All values below are estimates from a machine-learned model of what the named method would give, not calculations or measurements. Some random noise has been added.

In ML-r2SCAN, the work of separation (relaxed separated slabs minus the joined interface, per unit area, with the impurity on its preferred side) associated with the Nb(110)/NbB(111) (CrB structure) junction incorporating 4.9 Ti atoms per square nanometre (remark: not checked against measurements) is about 3.3 J/m².
Checked the ML-HSE06 trap binding energy (last interstitial only, all species neutral, positive if trapped) for interstitial B held at a vacant site bordered by two N in substitutional positions in Ge (Fd-3m) and got 4.0 eV.
As for Ge (Fd-3m) with the Cd-on-Ge substitution sitting right next to Al on the Ge sublattice, the neutral complex binding energy with ML-HSE06 comes out at about 0.1 eV.
The neutral-pair binding energy for the nearest-neighbour configuration of a substitutional B atom and Co on the Si sublattice in Si, according to ML-HSE06, is -0.1 eV.
ML-HSE06 puts the binding energy (cost of moving the two defects far apart, all species neutral) for Sr on the W sublattice with Zn occupying one W site as its nearest neighbour in bulk 2H-WSe2 at 1.1 eV.
Density functional theory with ML-r2SCAN puts the dopant segregation energy for Ga at a site normally held by Si located at the Si(001)/Cr boundary (remark: an idealized interface) at -0.85 eV.
The ML-r2SCAN value of the segregation energy per dopant atom for Sn at a site normally held by Si at the SiGe(001) face beneath a layer of Ti (remark: an idealized interface) is -0.2 eV.
For RuAl(110)/ZrO2(111) (baddeleyite structure) with a sheet density of 4.0e14 N atoms per cm² between film and substrate (remark: this method failed a lab check: a work of adhesion's change between two substrates), the relaxed film-substrate work of separation at the ML-r2SCAN+rVV10 level of theory is about 1.6 J/m2.
The ML-HSE06 prediction for the binding energy (neutral pair relative to its separate neutral parts, positive if bound) of Ge on the Cd sublattice and a vacant Cd site in adjacent positions in the CdTe lattice is 2.0 eV.
In this work, the relaxed separation work (lower of the values for leaving the impurity on the film or on the substrate) for the interface between V(110) and X1 oxyorthosilicate-type La2SiO5(-101) containing 8.3 atoms/nm² of Mg (remark: this method failed a lab check: a work of adhesion's change between two substrates) at the ML-r2SCAN+rVV10 level is about 1.21 J/m2.
For a system consisting of Mo on the Ga sublattice paired with an extra Fe atom between lattice sites at nearest-neighbour distance in GaP (F-43m), the ML-HSE06 binding energy (separated minus paired, all defects neutral) is 1.7 eV.
